Calculated results with some random noise added

compound & space group & case & functional & remark & result \\
\hline
monoclinic HfO2 & P21/c, no. 14 & pair made of carbon at the oxygen position and an oxygen vacancy defect (CO–VO) & approximate hybrid DFT (HSE06) & - & (0/−) defect level above the top of the valence band 4.34 eV \\
cuprite Cu2O & - & Pt_i migration, charge state 0 & approximate DFT (r2SCAN) & The lowest form's or the saddle's largest moves, in the smaller cell and then in HSE06, add up to over 0.8 Å, so HSE06's value is less sure & migration barrier in all three dimensions 0.2 eV \\
C-type Y2O3 & - & pair made of nitrogen at the oxygen position and an oxygen vacancy defect (NO–VO) & approximate hybrid DFT (HSE06) & - & complex binding energy ((N_O-Vac_O)^+ from N_O^- + Vac_O^2+, isolated defects minus complex) 1.31 eV \\
4H-SiC & P63mc & F on C's site next to P on Si's site & approximate hybrid DFT (HSE06) & - & (+/0) defect level below the bottom of the conduction band 0.55 eV \\
Si & - & aluminum–vacancy pair (AlSi–VSi) & approximate hybrid DFT (HSE06) & - & (+/0) defect level above the top of the valence band 0.14 eV \\
InP & - & pair made of tin at the indium position and an interstitial hydrogen atom (Sn_In–H_i) & approximate hybrid DFT (HSE06) & - & complex binding energy ((Sn_In-H_i)^2+ from Sn_In^+ + H_i^+, isolated defects minus complex) 0.02 eV \\
orthorhombic Si2N2O & Cmc21, no. 36 & pair made of fluorine at the oxygen position and fluorine at the oxygen position (FO–FO) & approximate hybrid DFT (HSE06) & - & complex binding energy (Fermi level at the valence band maximum, isolated defects minus complex) -0.16 eV \\
sapphire (Al2O3) & - & pair made of carbon at the aluminum position and nitrogen at the oxygen position (CAl–NO) & approximate hybrid DFT (HSE06) & C_Al–N_O(+4) has rearranged away from the named sites & complex binding energy ((C_Al-N_O)^4+ from C_Al^+ + N_O^3+, isolated defects minus complex) 2.31 eV \\
GaSb & - & pair made of zinc at the gallium position and a gallium vacancy defect (ZnGa–VGa) & approximate hybrid DFT (HSE06) & - & complex binding energy ((Zn_Ga-Vac_Ga)^2- from Zn_Ga^- + Vac_Ga^-, isolated defects minus complex) -0.01 eV \\
rutile SnO2 & P42/mnm & Sb on Sn's site next to Ta on Sn's site & approximate hybrid DFT (HSE06) & at or just beyond a band edge in HSE06 & (2+/0) defect level above the top of the valence band 2.55 eV \\
beta-Si3N4 & P63/m, no. 176 & pair made of phosphorus at the silicon position and a nitrogen vacancy defect (PSi–VN) & approximate hybrid DFT (HSE06) & P_Si–v_N can rearrange into a lower defect & complex binding energy (Fermi level at the valence band maximum, isolated defects minus complex) -1.14 eV \\
α-quartz SiO2 & P3221 & B on Si's site next to Hf on Si's site & approximate hybrid DFT (HSE06) & - & complex binding energy ((B_Si-Hf_Si)^0 from B_Si^0 + Hf_Si^0, isolated defects minus complex) 0.82 eV \\
monoclinic Ga2O3 & - & pair made of fluorine at the oxygen position and tin at the gallium position (FO–SnGa) & approximate hybrid DFT (HSE06) & - & complex binding energy ((F_O-Sn_Ga)^2+ from F_O^+ + Sn_Ga^+, isolated defects minus complex) -1.22 eV \\
bixbyite In2O3 & Ia-3 & W on In's site next to interstitial O & approximate hybrid DFT (HSE06) & - & (3+/+) defect level above the top of the valence band 1.01 eV \\
BeO & P63mc & Ni migration by the interstitial mechanism, wurtzite, charge +2, unpaired electrons: 2 & approximate hybrid DFT (HSE06) & - & migration barrier within the (0 0 1) plane 1.21 eV \\
monoclinic ZrO2 & P21/c & Ge on Zr's site next to Ti on Zr's site & approximate hybrid DFT (HSE06) & - & complex binding energy ((Ge_Zr-Ti_Zr)^+ from Ge_Zr^+ + Ti_Zr^0, isolated defects minus complex) 0.42 eV \\
hexagonal La2O3 & - & Au_i migration, charge state -1 & approximate DFT (r2SCAN) & In r2SCAN a form with the displaced host atom further from the guest, or the host further rearranged, lies up to 0.2 eV below the lowest compact form & migration barrier within the (0 0 1) plane 0.77 eV \\
rutile GeO2 & - & pair made of gallium at the germanium position and an oxygen vacancy defect (GaGe–VO) & approximate hybrid DFT (HSE06) & - & complex binding energy (Fermi level at the conduction band minimum, isolated defects minus complex) 0.06 eV \\
GaN & - & pair made of lithium at the gallium position and zinc at the gallium position (LiGa–ZnGa) & approximate hybrid DFT (HSE06) & - & (−/2−) defect level above the top of the valence band 1.38 eV \\
2H-WSe2 & P63/mmc, no. 194 & pair made of phosphorus at the selenium position and tantalum at the tungsten position (PSe–TaW) & approximate hybrid DFT (HSE06) & - & complex binding energy (neutral defects, isolated defects minus complex) -0.12 eV \\
bixbyite Sc2O3 & - & Fe_i migration, charge state +1, unpaired electrons: 3 & approximate DFT (r2SCAN) & - & migration barrier in all three dimensions 0.98 eV \\
cubic diamond (C) & - & pair made of substitutional oxygen and substitutional tin (OC–SnC) & approximate hybrid DFT (HSE06) & - & complex binding energy ((O_C-Sn_C)^- from O_C^- + Sn_C^0, isolated defects minus complex) 4.56 eV \\
wurtzite ZnO & P63mc & N on O's site next to Sn on Zn's site & approximate hybrid DFT (HSE06) & - & complex binding energy ((N_O-Sn_Zn)^+ from N_O^- + Sn_Zn^2+, isolated defects minus complex) 2.27 eV \\
GaAs & - & pair made of selenium at the arsenic position and selenium at the arsenic position (SeAs–SeAs) & approximate hybrid DFT (HSE06) & - & complex binding energy (neutral defects, isolated defects minus complex) -0.13 eV \\
Ge & - & vacancy-assisted diffusion of substitutional oxygen on germanium sites, charge state 0 & approximate hybrid DFT (HSE06) & At the lowest form or the saddle a carrier is only weakly bound, and spreads over much of the supercell & migration barrier in all three dimensions 1.63 eV \\
AlN & - & pair made of gallium at the aluminum position and an interstitial hydrogen atom (Ga_Al–H_i) & approximate hybrid DFT (HSE06) & - & complex binding energy ((Ga_Al-H_i)^- from Ga_Al^0 + H_i^-, isolated defects minus complex) -0.08 eV \\
zircon-type HfSiO4 & - & pair made of lanthanum at the hafnium position and phosphorus at the silicon position (LaHf–PSi) & approximate hybrid DFT (HSE06) & - & complex binding energy (neutral defects, isolated defects minus complex) 6.95 eV \\
ordered zinc-blende Si0.5Ge0.5 & - & Zn_i migration, charge state 0 & approximate DFT (r2SCAN) & - & migration barrier in all three dimensions 0.81 eV \\